ML-r²SCAN+rVV10 gives monolayer WSSe (Se side down) on Zr(0001) an unrelaxed work of separation W<sub>sep</sub> of 1.70 J/m². ML-r²SCAN+rVV10 gives monolayer WSe2 on Ag(110) an unrelaxed work of separation W<sub>sep</sub> of 0.69 J/m². ML-r²SCAN+rVV10 predicts that PdS<sub>2</sub> monolayer supported on PdBi<sub>2</sub> has an unrelaxed work of separation W<sub>sep</sub> of 0.39 J/m². ML-r²SCAN+rVV10 gives monolayer MoSSe (Se side down) on NbN(100) an unrelaxed work of separation W<sub>sep</sub> of 0.95 J/m². ML-r²SCAN+rVV10 predicts that monolayer MoSSe (Se side down) on Td-MoTe2 has an unrelaxed work of separation W<sub>sep</sub> of 0.27 J/m². ML-r²SCAN+rVV10 predicts that BiOBr monolayer supported on VTe<sub>2</sub> has an unrelaxed work of separation W<sub>sep</sub> of 0.23 J/m². ML-r²SCAN+rVV10 predicts that GeSe monolayer supported on CuZn (110) has an unrelaxed work of separation W<sub>sep</sub> of 1.12 J/m². ML-r²SCAN+rVV10 gives SnSe<sub>2</sub> monolayer supported on NbS<sub>2</sub> an unrelaxed work of separation W<sub>sep</sub> of 0.27 J/m². ML-r²SCAN+rVV10 gives MoTe<sub>2</sub> monolayer supported on graphite an unrelaxed work of separation W<sub>sep</sub> of 0.33 J/m². ML-r²SCAN+rVV10 gives monolayer MoSi2N4 on HfTe2 an unrelaxed work of separation W<sub>sep</sub> of 0.27 J/m². ML-r²SCAN+rVV10 predicts that SnO monolayer supported on Au (110) has an unrelaxed work of separation W<sub>sep</sub> of 1.25 J/m². ML-r²SCAN+rVV10 gives Sb<sub>2</sub>Te<sub>3</sub> monolayer supported on ZrSiTe an unrelaxed work of separation W<sub>sep</sub> of 0.28 J/m². ML-r²SCAN+rVV10 predicts that MoSi<sub>2</sub>N<sub>4</sub> monolayer supported on HfSiS has an unrelaxed work of separation W<sub>sep</sub> of 0.32 J/m². ML-r²SCAN+rVV10 gives SnSe<sub>2</sub> monolayer supported on V (110) an unrelaxed work of separation W<sub>sep</sub> of 6.87 J/m². ML-r²SCAN+rVV10 predicts that HfSe<sub>2</sub> monolayer supported on TiN (100) has an unrelaxed work of separation W<sub>sep</sub> of 0.90 J/m². ML-r²SCAN+rVV10 gives monolayer WSSe (S side down) on Zr(10-10) an unrelaxed work of separation W<sub>sep</sub> of 2.92 J/m². ML-r²SCAN+rVV10 predicts that monolayer GaS on TaC(100) has an unrelaxed work of separation W<sub>sep</sub> of 0.70 J/m². ML-r²SCAN+rVV10 gives ZrNCl monolayer supported on W (111) an unrelaxed work of separation W<sub>sep</sub> of 0.79 J/m². ML-r²SCAN+rVV10 gives monolayer TiS3 on Pt3Sn(111) an unrelaxed work of separation W<sub>sep</sub> of 1.13 J/m². ML-r²SCAN+rVV10 predicts that SnSe<sub>2</sub> monolayer supported on PdTe<sub>2</sub> has an unrelaxed work of separation W<sub>sep</sub> of 0.29 J/m². ML-r²SCAN+rVV10 gives MoSSe monolayer (Se side down) supported on HfSiS an unrelaxed work of separation W<sub>sep</sub> of 0.30 J/m². ML-r²SCAN+rVV10 gives monolayer HfS2 on TaC(100) an unrelaxed work of separation W<sub>sep</sub> of 1.04 J/m². ML-r²SCAN+rVV10 predicts that MoSSe monolayer (S side down) supported on Sn (101) has an unrelaxed work of separation W<sub>sep</sub> of 0.41 J/m². ML-r²SCAN+rVV10 gives SnS monolayer supported on Cu (110) an unrelaxed work of separation W<sub>sep</sub> of 1.42 J/m².